# Properties predicted by machine learning for known or invented materials

Within ML-DFT-r2SCAN, tetragonal ScZr2B2N2 in #141 is found to have an estimated band gap of 0.00 eV.
Within ML-r²SCAN+rVV10, rhombohedral AgTl3I8 in #166 is found to have an estimated band gap of 0.00 eV.
Within ML-DFT-r2SCAN, tetragonal Ta5Cr4Ru in #123 is found to have an estimated band gap of 0.00 eV.
rhombohedral Li3Ca2 in #166 was studied in ML-DFT-r2SCAN, where its estimated band gap equals 0.00 eV.